ML-r2SCAN+rVV10 predicts that a-Ge58As8S34 (remark: a learned potential made the glass) has an E of 50 GPa.

ML-r²SCAN predicts that Ni90Al10 metallic glass (at.%) (remark: a learned potential made the glass; the modulus is about 15% above a fully relaxed glass's) has an E of 128 GPa.

ML-r2SCAN+rVV10 gives a-Ta11Te58Se31 (remark: a learned potential made the glass) an E of 20 GPa.

ML-r2SCAN+rVV10 predicts that amorphous Si68Ti20Zr12 oxynitride with 50% N (remark: a learned potential made the glass) has an E of 148 GPa.

ML-r2SCAN+rVV10 predicts that Ag66In11Sn6As17 metallic glass (remark: a learned potential made the glass) has an E of 51 GPa.

ML-r2SCAN+rVV10 gives amorphous B76Ge18O6 at 2.841 g/cm³ (remark: a learned potential made the glass) an E of 331 GPa.

ML-r2SCAN+rVV10 predicts that a-(B2O3)0.22(SiO2)0.415(TiO2)0.366 (remark: a learned potential made the glass) has an E of 53 GPa.

ML-r2SCAN+rVV10 predicts that a-(SnO2)0.78(MgO)0.13(WO3)0.09 (remark: a learned potential made the glass) has an E of 119 GPa.

ML-r2SCAN+rVV10 gives amorphous Cu44Al35Co21 oxynitride with 42% N (remark: a learned potential made the glass) an E of 114 GPa.

ML-r2SCAN+rVV10 predicts that amorphous Sb30As5Te31Se34 (remark: a learned potential made the glass) has an E of 20 GPa.

ML-r2SCAN+rVV10 gives a-In28Ge26Sb28Se18 (remark: a learned potential made the glass) an E of 43 GPa.

ML-r2SCAN+rVV10 gives a-La0.92Zr0.08O0.587N0.636 (remark: a learned potential made the glass) an E of 67 GPa.

ML-r2SCAN+rVV10 gives a-In23Ge23Te50S4 (remark: a learned potential made the glass) an E of 28 GPa.

ML-r2SCAN+rVV10 gives a-(In2O3)0.562(ZnO)0.234(SnO2)0.125(HfO2)0.078 (remark: a learned potential made the glass) an E of 111 GPa.

ML-r2SCAN+rVV10 gives amorphous Si49Al29Zr22 oxide (remark: a learned potential made the glass) an E of 88 GPa.

ML-r2SCAN+rVV10 predicts that Ga83B17 metallic glass (remark: a learned potential made the glass) has an E of 74 GPa.